tetragonal Bi6Ga7Ge3La2Pd2 in #119; ML-r2SCAN meta-GGA; plasmonic quality factor −ε1/ε2 at 633 nm 0.15
PtIn8 in I4/mmm; ML-r2SCAN meta-GGA; plasmonic quality factor −ε1/ε2 at 633 nm 1.65
cubic Al3Np in #221; ML-r2SCAN meta-GGA; plasmonic quality factor −ε1/ε2 at 633 nm 0.04
orthorhombic Mg6PdY2 in #65; ML-r2SCAN meta-GGA; plasmonic quality factor −ε1/ε2 at 633 nm 0.80
Ti2Zn3Al in Cm; ML-r2SCAN meta-GGA; plasmonic quality factor −ε1/ε2 at 633 nm 0.03
rhombohedral Hf7Zn10 in #166; ML-r2SCAN meta-GGA; plasmonic quality factor −ε1/ε2 at 633 nm 0.19
orthorhombic AgAl3Ba2 in #69; ML-r2SCAN meta-GGA; plasmonic quality factor −ε1/ε2 at 633 nm 0.59
Ca6Pt5Ag in Cmmm; ML-r2SCAN meta-GGA; plasmonic quality factor −ε1/ε2 at 633 nm 1.12